According to ML-r2SCAN meta-GGA, tetragonal Mg4InGa3Ir8 (space group P4/mmm) has a bulk modulus B0 of 201 GPa.

According to ML-r2SCAN+rVV10, MgSb2S6 (space group Fdd2) has a bulk modulus B0 of 24.5 GPa.

At the ML-r2SCAN meta-GGA level, hexagonal La5Ga5Sb (space group P-6m2) shows a bulk modulus B0 of 59 GPa.

At the ML-r2SCAN meta-GGA level, hexagonal TbHg2Ir3 (space group P6/mmm) shows a bulk modulus B0 of 166 GPa.

According to ML-r2SCAN meta-GGA, orthorhombic Sr3Y2Si3O12 (space group Pnma) has a bulk modulus B0 of 106 GPa.

At the ML-r2SCAN+rVV10 level, orthorhombic Ca5Eu10Mg3Ag2 (space group Pmma) shows a bulk modulus B0 of 20.9 GPa.

According to ML-DFT (PBEsol), trigonal Ti15NbGe8N8 (space group P3m1) has a bulk modulus B0 of 187 GPa.

At the ML-r2SCAN+rVV10 level, rhombohedral Zn3Ga2Se6 (space group R3) shows a bulk modulus B0 of 49.0 GPa.